According to ML-r2SCAN+rVV10, monoclinic NaSbP2S6 in No. 4 has a vibrational free energy (50 K) of 44.1 meV/atom. At the ML-r2SCAN+U and HSE06 level, CoTa2O6 in P42/mnm shows an ionic permittivity of 28.9. At the ML-r²SCAN level, monoclinic GaTcCu2H6 in No. 8 shows a r2SCAN gap without the coupling of 1.36 eV. At the ML-r²SCAN level, orthorhombic Au6ZnLa3Ba3 in No. 44 shows a width of hyperbolic range of 0.000 eV. At the ML-r²SCAN level, orthorhombic Cu4SrO3 in No. 60 shows an electron density of states mass of 2.17 m_e. According to ML-r2SCAN+rVV10, monoclinic WNb2Te6 in No. 12 has a permittivity at 633 nm (ε1) of 11.0. According to ML-r²SCAN, ScZrRuPd in F-43m has an absorption of a small sphere in water (400 to 700 nm) of 16.7 μm²/μm³. At the ML-r²SCAN level, cubic PdMgP in No. 216 shows a rms Fermi velocity of 7.03 ×10⁵ m/s.